Estimates, from a fitted model

For each compound: ML-estimated lattice thermal conductivity [W/m·K]; ML-estimated polycrystalline shear modulus [GPa]
Ag<sub>3</sub>Sb<sub>7</sub>Sn [P2<sub>1</sub>/m, monoclinic]: 0.76 20.6
Mg0.1Be0.9Te: 25 34.8
BeGeSb2: 20 37.4
ZnAg2GeTe4: 0.8 16.3
Sr<sub>0.49</sub>Ca<sub>0.49</sub>Fe<sub>4</sub>Sb<sub>12.08</sub>: 1.5 50
K<sub>7</sub>NbP<sub>4</sub> [Pmn2<sub>1</sub>, orthorhombic]: 0.79 9.3
InSnTe<sub>3</sub>: 0.76 12.9
AsLuNi: 5.8 60